compound & symmetry & theory & effective mass (holes) [m0] \\
\hline
TiHSeCl & R3m & ML-r²SCAN+rVV10 & 0.86 \\
RbLuBeF₆ & P2₁/m & ML-r²SCAN & 15.5 \\
Bi2CdS4 & C2/m & ML-r²SCAN+rVV10 & 0.85 \\
CrVSe₃ & P2₁/m & ML-r²SCAN & 1.38 \\
ZrGeTe3Se & Cmc21 & ML-r²SCAN+rVV10 & 0.47 \\
ordered Mg₀.₂Zn₀.₈Se & P3m1 & ML-r²SCAN+rVV10 & 1.09 \\
Sn₂GeO₆ & P2₁2₁2 & ML-r²SCAN+rVV10 & 5.0 \\
LiLa3GdTi5O15 & P1 & ML-r²SCAN+U & 6.5 \\